# Predictions of a model fitted to DFT for materials that may not exist (not calculations)

AlSi$_{5}$NiGePd$_{4}$ (P$\bar{1}$, no. 2); ML-DFT (r2SCAN); interband part of Im ε(ω) at a photon energy of 1.5 eV 20.0
GeSe3 (C2), at 300 K; ML-r2SCAN+rVV10; median lifetime of heat-carrying phonons 8.5 ps
Ag$_{2}$GeCl$_{6}$ (P2$_{1}$/c, no. 14); ML-DFT (r2SCAN); estimated V(∂E$_{g}$^dir/∂V) 0.71 eV
La$_{8}$Y$_{4}$Co$_{3}$Ir$_{9}$O$_{36}$ (P2$_{1}$/c, no. 14); ML-r2SCAN+U; vibrational Helmholtz energy A$_{vib}$ at 1000 K -245 meV atom⁻¹
Sb3NbMn4 (Pmmm); ML-DFT (r2SCAN); plasma frequency along the direction where it is highest 3.67 eV
ThCo$_{2}$Ge$_{2}$ (I4/mmm, no. 139); ML-DFT (r2SCAN); N(E$_{F}$) 0.504 per eV per atom
Sr3Ni2Au2As4 (P-3m1); ML-DFT (r2SCAN); interband part of Im ε(ω) at a photon energy of 5 eV 6.87
LaCo$_{3}$P$_{2}$ (P6/mmm, no. 191); ML-DFT (r2SCAN); bulk/shear modulus ratio 1.87
Y$_{3}$PtGe (P2$_{1}$/m, no. 11); ML-r2SCAN+rVV10; R at λ = 633 nm 48.2 %
MgCd$_{3}$S$_{4}$ (I$\bar{4}$2m, no. 121); ML-r2SCAN+rVV10 and r2SCAN; maximum effective transverse piezoelectric coefficient e$_{31}$,f 0.36 C/m2
In16Cu9Ni3C5 (Pm-3m); ML-DFT (r2SCAN); minimum unscreened ħω_p over polarizations 3.50 eV
K$_{4}$MoO$_{2}$N$_{2}$ (P2$_{1}$2$_{1}$2$_{1}$, no. 19); ML-r2SCAN shifted to the HSE06 gap; refractive index at 589 nm 1.89
BaAg$_{2}$VSe$_{4}$ (I222, no. 23); ML-r2SCAN+rVV10; Poisson's coefficient ν 0.352
P$_{24}$H$_{28}$N$_{2}$ (P$\bar{1}$, no. 2); ML-r2SCAN+rVV10; bulk/shear modulus ratio 2.08
Y$_{16}$MgInTc$_{7}$Pb$_{7}$ (Pm, no. 6); ML-DFT (r2SCAN); average volume per atom 24.9 Å³/atom
Cr2FeC4 (Ibam); ML-DFT (r2SCAN); elastic constant C$_{44}$ 141.8 GPa
Mg18Zn6Sn9Bi3Pt16 (P3m1); ML-DFT (r2SCAN); magnetization M 0.000 Bohr magnetons per atom
PbTh(WO$_{4}$)$_{2}$ (P$\bar{1}$, no. 2); ML-r2SCAN shifted to the HSE06 gap + spin-orbit coupling; zero-frequency electronic birefringence Δn(0) 0.194
K4Mg2Ge2BiSbTe11 (Cm); ML-r2SCAN+rVV10 and r2SCAN; highest longitudinal-optic (LO) polar mode frequency 271 1/cm
film of TiAlN$_{2}$ (001) [rock salt (100)] on barium telluride (100); ML-r2SCAN+rVV10; minimum distance across the interface d$_{min}$ 3.02 Å
CaTiTeO$_{6}$ (P312, no. 149), Nb at the Ti position (NbTi), Δμ at the growth limit of lowest defect ΔH$_{f}$; ML-r2SCAN with HSE06 band edges (remark: further charges may be stable); formation energy E$_{f}$ of the defect with charge 0 for a Fermi level at the top of the valence band 1.74 eV
Zr$_{2}$BeAl$_{3}$ (R$\bar{3}$m, no. 166); ML-DFT (r2SCAN); interband part of Im ε(ω) at a photon energy of 3 eV 16.6
BaAu$_{2}$F$_{8}$ (I422, no. 97); ML-DFT (r2SCAN); vibrational zero-point energy 47.1 meV atom⁻¹
Eu$_{6}$Y$_{8}$Cu$_{3}$Bi$_{5}$P$_{4}$ (P3, no. 143); ML-r2SCAN+rVV10; interband part of Im ε(ω) at a photon energy of 1.25 eV 9.6